ML-r²SCAN on a learned potential's paths predicts that Ga migration by the interstitial mechanism in NiGa (P213) (path: the easiest) has a diffusion energy barrier of 0.16 eV. ML-r2SCAN predicts that largely disordered Mo3Mg on amorphous Al2O3 with 4.5 O/nm² between them (remark: a learned potential made the glass; this method failed a lab check) has an effective metal work function of 3.94 eV.